Machine-learning estimates, not calculations

marcasite-type CuSe$_{2}$ (010)/rhombohedral As (0001) junction; ML-r2SCAN+rVV10; separation work: 0.3 J m-2
Pnnm PtGe2(110) on Fm-3m BaF2(110); ML-r2SCAN+rVV10 (remark: this method failed a lab check: work of separation); separation work: 0.4 J m-2
MAX-phase Ti$_{2}$AlN (0001)/tetragonal CuGaSe$_{2}$ (110) junction; ML-r2SCAN+rVV10 (remark: this method failed a lab check: work of separation); separation work: 3 J m-2
tetragonal CsAgO (110)/orthorhombic Rb$_{2}$ZnCl$_{4}$ (001) junction; ML-r2SCAN+rVV10; separation work: 0.3 J m-2
δ-NbN (100)/MAX-phase Ti$_{2}$GaN (10$\bar{1}$0) junction; ML-r2SCAN+rVV10; separation work: 1.4 J m-2
B2 VTc (100)/cubic Fe (110) junction; ML-r2SCAN+rVV10; separation work: 5.3 J m-2
cubic YH$_{2}$ (110)/orthorhombic TlI (010) junction; ML-r2SCAN+rVV10 (remark: this method failed a lab check: work of separation); separation work: 0.9 J m-2
Fm-3m InTe(111) on P-3m1 Ni2In3(0001); ML-r2SCAN+rVV10; separation work: 1.7 J m-2
NaCl-type ThGe (100)/trigonal ZrS$_{2}$ (0001) junction; ML-r2SCAN+rVV10 (remark: this method failed a lab check: work of separation); separation work: 0.9 J m-2
hexagonal Zr (10$\bar{1}$0)/trigonal Ti$_{3}$O (10$\bar{1}$0) junction; ML-r2SCAN+rVV10; separation work: 3.9 J m-2
hexagonal MoN (10$\bar{1}$0)/tetragonal BaZrN$_{2}$ (001) junction; ML-r2SCAN+rVV10 (remark: this method failed a lab check: work of separation); separation work: 1.2 J m-2
Ni (111)/ζ-Fe2N-structured Mo$_{2}$C (111); ML-r2SCAN+rVV10 (remark: this method has passed no lab check, and failed one on pairs that react); ideal work of separation (W$_{sep}$): 3.6 J m-2
P-3m1 SrZn2P2(10-11) on P-3m1 CaMg2Bi2(0001); ML-r2SCAN+rVV10; separation work: 0.8 J m-2
orthorhombic Cu$_{2}$GeTe$_{3}$ (010)/MAX-phase Ti$_{2}$AlN (0001) junction; ML-r2SCAN+rVV10; separation work: 2.8 J m-2
tetragonal TiAl (101)/tetragonal KInTe$_{2}$ (100) junction; ML-r2SCAN+rVV10 (remark: this method failed a lab check: work of separation); separation work: 1.1 J m-2
cubic LuPd (100)/trigonal Sm$_{2}$O$_{2}$S (0001) junction; ML-r2SCAN+rVV10 (remark: this method failed a lab check: work of separation); separation work: 2.1 J m-2
Fe (110)/FeB-structured TiSi (001); ML-r2SCAN+rVV10 (remark: this method has passed no lab check, and failed one on pairs that react); ideal work of separation (W$_{sep}$): 3.9 J m-2
Li(110) on CoSi(001) (FeSi structure); ML-r2SCAN+rVV10 (remark: this method has passed no lab check, and failed one on pairs that react); ideal work of separation (W$_{sep}$): 2.3 J m-2
trigonal Sc$_{2}$C (01$\bar{1}$1)/hexagonal Ru$_{7}$B$_{3}$ (0001) junction; ML-r2SCAN+rVV10; separation work: 4.2 J m-2
bcc Mo (110)/pyrite-type PdAs$_{2}$ (110) junction; ML-r2SCAN+rVV10; separation work: 3.4 J m-2
K (100) on RbLaS2 (0001); ML-r2SCAN+rVV10 (remark: this method failed a lab check: work of separation); separation work: 0.5 J m-2
CsCl-type PrHg (100)/cubic FeNi$_{3}$ (100) junction; ML-r2SCAN+rVV10; separation work: 3.6 J m-2
P213 CoSi(111) on R3m Sb2TeSe2(0001); ML-r2SCAN+rVV10 (remark: this method failed a lab check: work of separation); separation work: 1.4 J m-2
hexagonal WC (10$\bar{1}$0)/hexagonal BeO (11$\bar{2}$0) junction; ML-r2SCAN+rVV10 (remark: this method failed a lab check: work of separation); separation work: 0.3 J m-2
F-43m ZnSe(110) on Pm-3m CsCl(100); ML-r2SCAN+rVV10; separation work: 0.5 J m-2
stannite Ag$_{2}$ZnSnS$_{4}$ (001)/rhombohedral NaScO$_{2}$ (0001) junction; ML-r2SCAN+rVV10; separation work: 1.2 J m-2
tetragonal Cr$_{5}$B$_{3}$ (112)/hexagonal ZnO (10$\bar{1}$0) junction; ML-r2SCAN+rVV10 (remark: this method failed a lab check: work of separation); separation work: 2.5 J m-2
Pm-3m VRh3(100) on P6/mmm LaZn5(10-10); ML-r2SCAN+rVV10; separation work: 3.9 J m-2
P-6m2 NbN(10-10) on P63/mmc Pt2B(10-10); ML-r2SCAN+rVV10; separation work: 2.9 J m-2
cubic SrTiO$_{3}$ (110)/tetragonal Cu$_{2}$ZnSnSe$_{4}$ (100) junction; ML-r2SCAN+rVV10; separation work: 0.4 J m-2
cubic CaO (100)/cubic NaBr (110) junction; ML-r2SCAN+rVV10; separation work: 0.4 J m-2
fcc Pd (100)/orthorhombic IrSi (010) junction; ML-r2SCAN+rVV10; separation work: 4.1 J m-2